Approximate values: calculated results with some random noise added.

We consider the V_O-V_O complex in monoclinic ZrO₂, for which the approximate DFT (r2SCAN) relative energy of the most stable configuration found at 5.03 Å separation (q = +4, closest pair set to zero) is -0.10 eV.
For B substituting for Al, Ga or In at the In₀.₅Al₀.₅P/In₀.₅Ga₀.₅P(001) interface (1.55×10¹⁴/cm²), the approximate hybrid DFT (HSE06) ΔE (substituting for Al in bulk In₀.₅Al₀.₅P, relative to the main interface site) is 0.05 eV.
Result for a vertical BiOBr/In2Se3-tet heterostructure of monolayers, approximate r2SCAN+rVV10 with HSE06 band edges level, conduction band lineup (BiOBr measured from In₂Se₃-tet): about -1.28 eV.
If approximate DFT (r2SCAN) is used for Cᵢ diffusion in Ge (q=0, unpaired electrons: 2), the resulting migration barrier for 3D percolation is 0.57 eV.
Question: For phosphorus replacing silicon at site 1 (surrounded by 2 Ge and 2 Si) in atomic layer 1 of sample 2 of an amorphous Ti₀.₃₃(Si,Ge)0.67 contact on Si₀.₅Ge₀.₅, what is the segregation energy ΔE_seg vs. bulk in approximate r2SCAN (Ansatz, unrelaxed, k points: 2)? Answer: about -0.9 eV.
The approximate PBE0 (+/−) thermodynamic transition level above the valence band edge for the Hᵢ-Si_Hf complex in ordered Hf₀.₅Zr₀.₅O₂ (#7, compositionally ordered alloy) is 3.7 eV.
The (0/2−) thermodynamic transition level below the conduction band edge for the V_As-O_As complex in GaAs (remark: the host may rearrange around O_As–v_As(0); O_As–v_As(-2) can rearrange into a lower defect; the host may rearrange around O_As–v_As(-2); O_As–v_As can rearrange into a lower defect), according to approximate hybrid DFT (HSE06), is 0.26 eV.
For a system consisting of Hfᵢ diffusion in Al₂O₃ (#12, θ-phase, q=+2) (remark: r2SCAN's barrier changed by +0.30 eV from the smaller supercell to the larger, so it may not be converged in the cell's size), the approximate hybrid DFT (HSE06) energy barrier for migration along [0 1 0] is 3.24 eV.
Our approximate DFT (r2SCAN) estimate of the (+/0) thermodynamic transition level above the valence band edge for the Mg_Ga-F_O complex in monoclinic Ga₂O₃ is about -0.4 eV.
Question: For Ar migration by the interstitial mechanism in Ga2O3 (C2/m, β-phase, charge 0), what is the upper bound on the migration barrier in the (2 0 1̄) plane in approximate DFT (r2SCAN)? Answer: about 2.92 eV.
